Machine-learning estimates for known or invented materials (not simulated directly).

When tetragonal GeO2(100) on top of tetragonal BaTiO3(110) is calculated with ML-r2SCAN+rVV10 with HSE06 band edges, the Ev(GeO2) - Ev(BaTiO3) is -0.4 eV.